Q: What does ML-r²SCAN give for the (001) surface of HfTi2Nb4Co (C2/m)?
A: The γ_surf is 2.12 J/m2.

Task: estimate the ML-r²SCAN result for the (20-21) surface of Sc6MgAl2 (P-62m).
Answer: γ_surf 1.28 J/m2

Task: estimate the ML-r²SCAN result for the (115) surface of Y6Hf5N9 (Pm).
Answer: γ_surf 1.44 J/m2

Q: What does ML-r2SCAN+U give for the (103) surface of tetragonal Ca3Mn2Ge3O12 garnet?
A: The γ_surf is 1.38 J/m2.

Task: estimate the ML-r²SCAN result for the (201) surface of Ti8WFe2 (C2/m).
Answer: γ_surf 2.16 J/m2

Q: What does ML-r2SCAN+rVV10 give for the (010) surface of CuSb3S6 (Cmc21)?
A: The γ_surf is 0.25 J/m2.

Task: estimate the ML-r2SCAN+rVV10 result for the (01-12) surface of Sm2Mg2NiIrBi4 (P3m1).
Answer: γ_surf 0.93 J/m2

Q: What does ML-r²SCAN give for the (0001) surface of Dy5Ga6SnIr2 (R-3m)?
A: The γ_surf is 1.21 J/m2.

Task: estimate the ML-r²SCAN result for the (001) surface of Ca5ScGeSbN2 (Pmmm).
Answer: γ_surf 0.84 J/m2

Task: estimate the ML-r²SCAN result for the (100) surface of Au2RhIn (P4/mmm).
Answer: γ_surf 1.29 J/m2

Task: estimate the ML-r²SCAN result for the (213) surface of MnFe2Ru (I4/mmm).
Answer: γ_surf 2.31 J/m2

Q: What does ML-r2SCAN+rVV10 give for the (001) surface of LiGeO2F (Pnma)?
A: The γ_surf is 1.00 J/m2.